Estimated by a model fitted to DFT

Q: What does ML-estimated HSE06 give for a complex of an As_O substitution and a H atom at an interstitial site in wurtzite ZnO (P63mc)?
A: The complex binding energy, As_O(-1) + H_i(+1) → As_O–H_i(0) is 1.03 eV.

Task: estimate the ML-estimated HSE06 result for Sn on the Ga site beside P replacing a Ga atom in zinc-blende GaAs.
Answer: binding energy (positive if they attract) (P_Ga(0) + Sn_Ga(+1) → P_Ga–Sn_Ga(+1)) 0.21 eV

Q: What does estimated HSE06 give for Fe on Si's site next to interstitial O in α-quartz SiO2?
A: The energy lowering upon pairing, Fe_Si(-1) + O_i(0) → Fe_Si–O_i(-1) is 0.69 eV.

Task: estimate the ML-estimated HSE06 result for Mn at an interstitial site immediately neighbouring Y at a site normally held by Hf in monoclinic HfO2 (P21/c).
Answer: charge-neutral pair binding energy 3.39 eV

Q: What does estimated HSE06 give for one Ga atom in place of a host N atom and one Ge atom in place of a host Si atom on neighbouring sites in beta-Si3N4?
A: The energy gain upon Ga_N(-1) + Ge_Si(0) → Ga_N–Ge_Si(-1) is 0.89 eV.

Q: What does estimated HSE06 give for a single Cu interstitial with a single In atom replacing Al as its nearest neighbour in θ-Al2O3?
A: The energy gain upon In_Al(0) + Cu_i(-1) → In_Al–Cu_i(-1) is 0.72 eV.

Task: estimate the ML-estimated HSE06 result for the Li-on-Ge substitution directly beside the Co_i defect in rutile GeO2 (P42/mnm).
Answer: binding energy (positive if they attract) (Li_Ge(0) + Co_i(+2) → Li_Ge–Co_i(+2)) 2.63 eV

Q: What does estimated HSE06 give for the 1NN complex of Ga substituting for Y with the V_Y defect in cubic Y2O3 (Ia-3)?
A: The binding energy (positive if they attract) (Fermi level at mid-gap) is 0.42 eV.